# ML estimates for real and hypothetical materials (not calculations)

At the ML-DFT (r2SCAN) level, La3CoGa2 in P4/mmm shows a shear modulus of 28 GPa.
At the ML-r2SCAN+rVV10 level, the TaCr2Te3 homobilayer (remark: this method failed a lab check) shows a work of separation of 0.35 J/m².
According to ML-DFT (r2SCAN), the (010) surface of YZr4N4 in C2/m has a surface energy of 1.5 J/m².
According to ML-HSE06 + SOC, an In0.1875Al0.75Ga0.0625As0.1875P0.8125/AlGaAs (56.25% Al) heterostructure (substrate: GaAs(001)) (remark: this method failed a lab check) has a hole barrier from the first layer into the second of -0.4 eV.
At the ML-r2SCAN+rVV10 with HSE06 band edges level, a cubic InSb(110)/rhombohedral LaAlO3(10-14) stack shows a valence offset (film less substrate) of 3.4 eV.
At the ML-DFT (r2SCAN) level, Rb4RuO4 in C2/m shows a hole mass of 26 m_e.
According to ML-DFT (r2SCAN), a MoHf gate on ZrO2 (remark: a learned potential made the glass) has a unrelaxed work of separation of 3.9 J/m².
According to ML-DFT (r2SCAN), Zn3HfTi2N6 in P31m has a mean lattice thermal conductivity with one isotope of each element at 300 K by the Boltzmann equation in r2SCAN of 5 W/(m K).